Surrogate-model predictions

ML-r2SCAN+rVV10 predicts that Cd(10-11) [P63/mmc] grown on Co2Al9(101) [P21/c] has a work of separation of 2.04 J/m². ML-r2SCAN+rVV10 gives PdCu3(110) [Pm-3m] grown on Th2N2Te(101) [I4/mmm] (remark: this method failed a lab check: work of separation) a work of separation of 1.67 J/m². ML-r2SCAN+rVV10 predicts that P63/mmc Co(10-10) on Pnma PtGe(001) has a work of separation of 2.92 J/m². ML-r2SCAN+rVV10 gives YB2(10-10) [P6/mmm] grown on MoP(10-10) [P-6m2] a work of separation of 3.59 J/m². ML-r2SCAN+rVV10 predicts that Pb(111) on top of B-ended Ta2B(001) (remark: this method has passed no lab check, and failed one on pairs that react) has a work of separation of 1.76 J/m². ML-r2SCAN+rVV10 gives Ti2InN(0001) [P63/mmc] grown on SiS2(100) [Ibam] (remark: this method failed a lab check: work of separation) a work of separation of 2.38 J/m². ML-r2SCAN+rVV10 predicts that Pt2Si3(0001) [P63/mmc] grown on Ni3Sn4(20-1) [C2/m] has a work of separation of 2.37 J/m². ML-r2SCAN+rVV10 gives ZrH2(101) [I4/mmm] grown on Co(110) [Fm-3m] a work of separation of 3.13 J/m².